Estimates from a network trained on simulations for known or invented materials (not calculations).

Crystal	Theory	Remark	Estimated optical gap E_opt from Tauc extrapolation [eV]
amorphous Hf81Mo19 oxynitride with 24% N	ML-r2SCAN with HSE06's shift	a learned potential made the glass; this method failed a lab check	3.32
a-Ca13.3Zr11.9Ta10.8O64	ML-r2SCAN with HSE06's shift	a learned potential made the glass; this method failed a lab check	5.10
a-Ca25.1Y9.1Si5.6Ti3.5O56.8	ML-r2SCAN with HSE06's shift	a learned potential made the glass; this method failed a lab check	4.78
a-Hf29.1Al5.1O65.8	ML-r2SCAN with HSE06's shift	a learned potential made the glass; this method failed a lab check	5.53
a-Al25.8La8.6Hf4.7O60.9	ML-r2SCAN with HSE06's shift	a learned potential made the glass; this method failed a lab check	6.03
a-Zr41.5O9.4N49.1	ML-r2SCAN with HSE06's shift	a learned potential made the glass; this method failed a lab check	2.66
a-Si29.9B8.9O37.3N23.9	ML-r2SCAN with HSE06's shift	a learned potential made the glass; this method failed a lab check	5.29
a-Ti16.7Zn14.5Nb5.9O62.8	ML-r2SCAN with HSE06's shift	a learned potential made the glass; this method failed a lab check	4.09
a-Nb21.1Ta7.4O71.4	ML-r2SCAN with HSE06's shift	a learned potential made the glass; this method failed a lab check	4.20
a-Hf20.3Ti9Zr4O66.7	ML-r2SCAN with HSE06's shift	a learned potential made the glass; this method failed a lab check	4.33
amorphous Zr35Bi35Hf20Sr10 oxynitride with 29% N	ML-r2SCAN with HSE06's shift	a learned potential made the glass; this method failed a lab check	2.92
a-Si29.5Ba2.7P1.7O66	ML-r2SCAN with HSE06's shift	a learned potential made the glass; this method failed a lab check	6.99
amorphous Si93Cu7 oxynitride with 90% N	ML-r2SCAN with HSE06's shift	a learned potential made the glass; this method failed a lab check	4.19
a-Al23.1Ti10.6Ta2.9O63.3	ML-r2SCAN with HSE06's shift	a learned potential made the glass; this method failed a lab check	4.33
a-Ta20.7W6.9O72.4	ML-r2SCAN with HSE06's shift	a learned potential made the glass; this method failed a lab check	4.21
a-Hf25.2Lu9.8O65	ML-r2SCAN with HSE06's shift	a learned potential made the glass; this method failed a lab check	5.48
a-P22.5Ti7.1O70.4	ML-r2SCAN with HSE06's shift	a learned potential made the glass; this method failed a lab check	4.20
amorphous zirconium-arsenic-antimony-tellurium (22 at.% Zr, 33 at.% As, 11 at.% Sb and 34 at.% Te)	ML-r2SCAN with HSE06's shift	a learned potential made the glass; this method failed a lab check	1.02
a-Si30.4Nb3O63.3N3.3	ML-r2SCAN with HSE06's shift	a learned potential made the glass; this method failed a lab check	4.69
a-La18.5Hf12.2Si6.3O59.2N3.8	ML-r2SCAN with HSE06's shift	a learned potential made the glass; this method failed a lab check	4.70
a-Al31.3B12.8O35.8N20.1	ML-r2SCAN with HSE06's shift	a learned potential made the glass; this method failed a lab check	5.02
a-Zn13.5W12.1La9.9O64.5	ML-r2SCAN with HSE06's shift	a learned potential made the glass; this method failed a lab check	4.24
a-Ta20.6W5.1Si2.5O71.8	ML-r2SCAN with HSE06's shift	a learned potential made the glass; this method failed a lab check	4.33
amorphous germanium-antimony-selenium (18 at.% Ge, 4 at.% Sb and 78 at.% Se)	ML-r2SCAN with HSE06's shift	a learned potential made the glass; this method failed a lab check	1.66
amorphous C81Al11Mo8 oxide	ML-r2SCAN with HSE06's shift	a learned potential made the glass; this method failed a lab check	4.39
amorphous Al59Ti18Zr13Bi10 oxide	ML-r2SCAN with HSE06's shift	a learned potential made the glass; this method failed a lab check	4.25
amorphous indium-germanium-tellurium-sulfur (24 at.% In, 42 at.% Ge, 16 at.% Te and 18 at.% S)	ML-r2SCAN with HSE06's shift	a learned potential made the glass; this method failed a lab check	0.32
amorphous Y65Ni21Ge14 oxide	ML-r2SCAN with HSE06's shift	a learned potential made the glass; this method failed a lab check	4.62
amorphous Mo49Y26Ti25 oxide	ML-r2SCAN with HSE06's shift	a learned potential made the glass; this method failed a lab check	4.08
amorphous Y64La16Hf15Si5 oxide	ML-r2SCAN with HSE06's shift	a learned potential made the glass; this method failed a lab check	5.40
amorphous indium-sulfur (21 at.% In and 79 at.% S)	ML-r2SCAN with HSE06's shift	a learned potential made the glass; this method failed a lab check	1.92
a-Ta18.8Ba11.5Al4.5O65.2	ML-r2SCAN with HSE06's shift	a learned potential made the glass; this method failed a lab check	5.13